Machine-learning estimates, not calculations

Q: What does surrogate HSE06 give for a single La atom replacing Hf paired with Zn occupying one Hf site at nearest-neighbour distance in HfZrO4 [Pc] (an ordered alloy) (remark: shallow levels aren't counted)?
A: The transition level below conduction band (+1/0) is 5.03 eV.